# A fitted model's guesses for possibly hypothetical materials (not first-principles results)

Q: What does ML-r²SCAN+U give for CsLiNpO3 in P1, No. 1 (remark: without LO-TO splitting)?
A: The ω_max(Γ) is 627 cm⁻¹.

Task: estimate the ML-r²SCAN+rVV10 result for Tl3VSe4 in Pnma (remark: without LO-TO splitting).
Answer: ω_max(Γ) 370 cm⁻¹

Q: What does ML-r²SCAN+rVV10 give for Ga2RuOS2 in Pc, No. 7 (remark: without LO-TO splitting)?
A: The ω_max(Γ) is 600 cm⁻¹.

Q: What does ML-DFT-r2SCAN give for Ba2Zn(OH)6 in P21/c, No. 14 (remark: without LO-TO splitting)?
A: The ω_max(Γ) is 3775 cm⁻¹.

Task: estimate the ML-DFT-r2SCAN result for Mn3Ir4 in R3 (remark: without LO-TO splitting).
Answer: ω_max(Γ) 245 cm⁻¹

Q: What does ML-r²SCAN+rVV10 give for K4Ag2SbAs in Amm2, No. 38 (remark: without LO-TO splitting)?
A: The ω_max(Γ) is 218 cm⁻¹.

Task: estimate the ML-DFT-r2SCAN result for LaY2AlO6 in Cmc21 (remark: without LO-TO splitting).
Answer: ω_max(Γ) 766 cm⁻¹

Task: estimate the ML-DFT-r2SCAN result for Zn2Sn2AsP3 in C2 (remark: without LO-TO splitting).
Answer: ω_max(Γ) 343 cm⁻¹

Q: What does ML-DFT-r2SCAN give for SrLaLiS3 in Cmcm, No. 63 (remark: without LO-TO splitting)?
A: The ω_max(Γ) is 394 cm⁻¹.

Task: estimate the ML-r²SCAN+rVV10 result for ScS2 in C2/m, No. 12 (remark: without LO-TO splitting).
Answer: ω_max(Γ) 455 cm⁻¹

Q: What does ML-r²SCAN+rVV10 give for AgScSeS in Cc (remark: without LO-TO splitting)?
A: The ω_max(Γ) is 324 cm⁻¹.

Q: What does ML-r²SCAN+rVV10 give for Na4SrSb2 in R-3m (remark: without LO-TO splitting)?
A: The ω_max(Γ) is 183 cm⁻¹.

Q: What does ML-DFT-r2SCAN give for Co5Ge3 in P63/mcm, No. 193 (remark: without LO-TO splitting)?
A: The ω_max(Γ) is 329 cm⁻¹.

Task: estimate the ML-r²SCAN+U result for Rb4CoO4 in P-1, No. 2 (remark: without LO-TO splitting).
Answer: ω_max(Γ) 670 cm⁻¹

Task: estimate the ML-r²SCANh result for Ca7(CN2)3F8 in P21/m (remark: without LO-TO splitting).
Answer: ω_max(Γ) 2173 cm⁻¹

Q: What does ML-DFT-r2SCAN give for Cu16SiC17 in C222, No. 21 (remark: without LO-TO splitting)?
A: The ω_max(Γ) is 1495 cm⁻¹.

Q: What does ML-DFT-r2SCAN give for YSc2AgO in P4/mmm, No. 123 (remark: without LO-TO splitting)?
A: The ω_max(Γ) is 408 cm⁻¹.

Task: estimate the ML-DFT-r2SCAN result for BaSrGa2Se5 in P4332 (remark: without LO-TO splitting).
Answer: ω_max(Γ) 294 cm⁻¹

Task: estimate the ML-DFT-r2SCAN result for Lu2TiO5 in Pnma, No. 62 (remark: without LO-TO splitting).
Answer: ω_max(Γ) 847 cm⁻¹

Q: What does ML-DFT-r2SCAN give for Nb2GeAs in P63/mmc (remark: without LO-TO splitting)?
A: The ω_max(Γ) is 288 cm⁻¹.

Q: What does ML-r²SCAN+U give for Mn2BiSb3S2O6 in C2, No. 5 (remark: without LO-TO splitting)?
A: The ω_max(Γ) is 649 cm⁻¹.

Task: estimate the ML-HSEsol result for Cs2Ra3Si3Te5Se6 in P3m1 (remark: without LO-TO splitting).
Answer: ω_max(Γ) 498 cm⁻¹

Task: estimate the ML-r²SCAN+U result for Co3MnSe4 in I41md (remark: without LO-TO splitting).
Answer: ω_max(Γ) 269 cm⁻¹

Task: estimate the ML-DFT-r2SCAN result for KAgSeO4 in I-4, No. 82 (remark: without LO-TO splitting).
Answer: ω_max(Γ) 833 cm⁻¹